Within ML-r2SCAN shifted to the HSE06 gap, Ba1 F5 Mg1 Nb1 O2 [P1, #1] is found to have a long-wavelength refractive index of 1.65.
Cl6 Ir1 K1 Rb2 [P-3m1, #164] was studied in ML-r2SCAN+rVV10 shifted to the HSE06 gap, where its long-wavelength refractive index equals 1.72.
Within ML-r2SCAN+U shifted to the HSE06 gap, weberite-type Ag2ZnAlF7 is found to have a long-wavelength refractive index of 1.541.
Within ML-r2SCAN+U shifted to the HSE06 gap, O12 Sc2 Se4 Sr1 [P2/m, #10] is found to have a long-wavelength refractive index of 1.82.
C20H18F8I2As4O2 [P-1, #2] was studied in ML-r2SCAN+rVV10 shifted to the HSE06 gap, where its long-wavelength refractive index equals 1.81.
Within ML-r2SCAN shifted to the HSE06 gap, Na2PtO3 [C2/m] is found to have a long-wavelength refractive index of 2.16.
Au1 Bi1 Sn1 Te3 [Pnma, #62] was studied in ML-r2SCAN+rVV10 shifted to the HSE06 gap, where its long-wavelength refractive index equals 5.16.
Tl10Hg3Cl16 [I4/m] was studied in ML-r2SCAN+rVV10 shifted to the HSE06 gap, where its long-wavelength refractive index equals 2.11.